junction between InxGa1−xAs (x = 0.5625) and In0.1875Ga0.8125As0.3125P0.375Sb0.3125 on GaAs(001)
functional: ML-HSE06 with spin–orbit coupling
remark: this method failed a lab check
conduction band offset ΔEc (positive if lower in In0.5625Ga0.4375As): 0.54 eV

junction between Zn0.4375Cd0.5625Se0.75Te0.25 and GaP1−xSbx (x = 0.3125) on InP(001)
functional: ML-HSE06 with spin–orbit coupling
remark: this method failed a lab check
conduction band offset ΔEc (positive if lower in Zn0.4375Cd0.5625Se0.75Te0.25): 0.30 eV

GaAs0.125P0.875/Al0.9375Ga0.0625As0.8125P0.1875 on GaAs(001)
functional: ML-HSE06 with spin–orbit coupling
remark: this method failed a lab check
conduction band offset ΔEc (positive if lower in GaAs0.125P0.875): -0.04 eV

GaSb/In0.5Ga0.5As0.5625Sb0.4375 on GaAs0.5625Sb0.4375(001)
functional: ML-HSE06 with spin–orbit coupling
remark: this method failed a lab check
conduction band offset ΔEc (positive if lower in GaSb): -0.59 eV

InAs0.4375P0.5625/AlAs0.3125Sb0.6875 on GaSb(001)
functional: ML-HSE06 with spin–orbit coupling
remark: this method failed a lab check
conduction band offset ΔEc (positive if lower in InAs0.4375P0.5625): 0.93 eV

junction between Hg0.3125Zn0.4375Cd0.25S and Zn0.5Mg0.5Se0.6875Te0.3125 on ZnSe(001)
functional: ML-HSE06 with spin–orbit coupling
remark: this method failed a lab check
conduction band offset ΔEc (positive if lower in Hg0.3125Zn0.4375Cd0.25S): 1.12 eV

In0.375Al0.625As0.9375Sb0.0625/In0.75Al0.125Ga0.125As on GaAs(001)
functional: ML-HSE06 with spin–orbit coupling
remark: this method failed a lab check
conduction band offset ΔEc (positive if lower in In0.375Al0.625As0.9375Sb0.0625): -0.61 eV

Si0.96875Ge0.03125/AlAs0.125P0.875 on GaAs(001)
functional: ML-HSE06 with spin–orbit coupling
remark: this method failed a lab check
conduction band offset ΔEc (positive if lower in Si0.96875Ge0.03125): 0.26 eV

In0.4375Ga0.5625As/Si0.03125Ge0.96875 on In0.375Al0.625As(001)
functional: ML-HSE06 with spin–orbit coupling
remark: this method failed a lab check
conduction band offset ΔEc (positive if lower in In0.4375Ga0.5625As): 0.16 eV

junction between InxGa1−xP (x = 0.25) and AlxGa1−xP (x = 0.5) on GaAs(001)
functional: ML-HSE06 with spin–orbit coupling
remark: this method failed a lab check
conduction band offset ΔEc (positive if lower in In0.25Ga0.75P): -0.33 eV

junction between In0.125Al0.75Ga0.125N and InxAl1−xN (x = 0.0625) on HgO(0001)
functional: ML-HSE06 with spin–orbit coupling
remark: this method failed a lab check
conduction band offset ΔEc (positive if lower in In0.125Al0.75Ga0.125N): 0.45 eV

junction between InAs and Al0.5625Ga0.4375As0.125Sb0.875 on InAs0.0625P0.9375(001)
functional: ML-HSE06 with spin–orbit coupling
remark: this method failed a lab check
conduction band offset ΔEc (positive if lower in InAs): 1.13 eV

junction between InxAl1−xP (x = 0.5625) and In0.4375Al0.125Ga0.4375As0.5P0.5 on GaAs(001)
functional: ML-HSE06 with spin–orbit coupling
remark: this method failed a lab check
conduction band offset ΔEc (positive if lower in In0.5625Al0.4375P): -0.16 eV

junction between GaSb and GaP1−xSbx (x = 0.75) on InP(001)
functional: ML-HSE06 with spin–orbit coupling
remark: this method failed a lab check
conduction band offset ΔEc (positive if lower in GaSb): -0.13 eV

junction between In0.5625Ga0.4375As0.3125P0.6875 and HgxZn1−xSe (x = 0.5) on GaAs0.75P0.25(001)
functional: ML-HSE06 with spin–orbit coupling
remark: this method failed a lab check
conduction band offset ΔEc (positive if lower in In0.5625Ga0.4375As0.3125P0.6875): -0.79 eV

Ge/InP on InP(001)
functional: ML-HSE06 with spin–orbit coupling
remark: this method failed a lab check
conduction band offset ΔEc (positive if lower in Ge): 0.20 eV

junction between ZnS1−xTex (x = 0.3125) and In0.1875Al0.3125Ga0.5As on GaAs(001)
functional: ML-HSE06 with spin–orbit coupling
remark: this method failed a lab check
conduction band offset ΔEc (positive if lower in ZnS0.6875Te0.3125): -0.01 eV

GaSb/MgSe0.8125Te0.1875 on InAs(001)
functional: ML-HSE06 with spin–orbit coupling
remark: this method failed a lab check
conduction band offset ΔEc (positive if lower in GaSb): 0.32 eV

InAs0.125P0.875/In0.3125Ga0.6875As0.3125P0.6875 on CdS0.9375Te0.0625(110)
functional: ML-HSE06 with spin–orbit coupling
remark: this method failed a lab check
conduction band offset ΔEc (positive if lower in InAs0.125P0.875): -0.06 eV

junction between AlAs1−xSbx (x = 0.3125) and Hg0.125Zn0.875Se0.1875Te0.8125 on ZnSe0.0625Te0.9375(110)
functional: ML-HSE06 with spin–orbit coupling
remark: this method failed a lab check
conduction band offset ΔEc (positive if lower in AlAs0.6875Sb0.3125): 0.00 eV

junction between InxAl1−xAs (x = 0.75) and Zn0.25Cd0.3125Mg0.4375S0.75Se0.25 on GaSb(110)
functional: ML-HSE06 with spin–orbit coupling
remark: this method failed a lab check
conduction band offset ΔEc (positive if lower in In0.75Al0.25As): 0.35 eV

junction between InxGa1−xAs (x = 0.5) and AlxGa1−xAs (x = 0.1875) on InP(001)
functional: ML-HSE06 with spin–orbit coupling
remark: this method failed a lab check
conduction band offset ΔEc (positive if lower in In0.5Ga0.5As): 0.35 eV

junction between InxGa1−xAs (x = 0.5625) and AlAs1−xSbx (x = 0.625) on InP(001)
functional: ML-HSE06 with spin–orbit coupling
remark: this method failed a lab check
conduction band offset ΔEc (positive if lower in In0.5625Ga0.4375As): 0.92 eV

junction between InxGa1−xAs (x = 0.8125) and GaP on Si(110)
functional: ML-HSE06 with spin–orbit coupling
remark: this method failed a lab check
conduction band offset ΔEc (positive if lower in In0.8125Ga0.1875As): 0.84 eV

junction between InxGa1−xAs (x = 0.875) and InxAl1−xP (x = 0.625) on In0.9375Ga0.0625As(001)
functional: ML-HSE06 with spin–orbit coupling
remark: this method failed a lab check
conduction band offset ΔEc (positive if lower in In0.875Ga0.125As): 0.90 eV

junction between Si1−xGex (x = 0.375) and ZnS1−xSex (x = 0.5) on Si0.75Ge0.25(001)
functional: ML-HSE06 with spin–orbit coupling
remark: this method failed a lab check
conduction band offset ΔEc (positive if lower in Si0.625Ge0.375): 0.20 eV

junction between In0.5Al0.375Ga0.125As and AlP on In0.1875Al0.8125As0.8125Sb0.1875(001)
functional: ML-HSE06 with spin–orbit coupling
remark: this method failed a lab check
conduction band offset ΔEc (positive if lower in In0.5Al0.375Ga0.125As): -0.18 eV

junction between AlxGa1−xSb (x = 0.3125) and In0.625Al0.25Ga0.125As on InP(001)
functional: ML-HSE06 with spin–orbit coupling
remark: this method failed a lab check
conduction band offset ΔEc (positive if lower in Al0.3125Ga0.6875Sb): -0.75 eV

junction between Si0.5Ge0.4375Sn0.0625 and Si1−xGex (x = 0.34375) on Si(001)
functional: ML-HSE06 with spin–orbit coupling
remark: this method failed a lab check
conduction band offset ΔEc (positive if lower in Si0.5Ge0.4375Sn0.0625): -0.02 eV

junction between InxAl1−xP (x = 0.1875) and In0.3125Ga0.6875As0.125P0.875 on AlAs(001)
functional: ML-HSE06 with spin–orbit coupling
remark: this method failed a lab check
conduction band offset ΔEc (positive if lower in In0.1875Al0.8125P): 0.29 eV

junction between ZnxCd1−xSe (x = 0.3125) and InxGa1−xP (x = 0.6875) on GaAs(110)
functional: ML-HSE06 with spin–orbit coupling
remark: this method failed a lab check
conduction band offset ΔEc (positive if lower in Zn0.3125Cd0.6875Se): 0.40 eV

Al0.3125Ga0.6875As/GaAs0.375P0.625 on Ge(110)
functional: ML-HSE06 with spin–orbit coupling
remark: this method failed a lab check
conduction band offset ΔEc (positive if lower in Al0.3125Ga0.6875As): -0.05 eV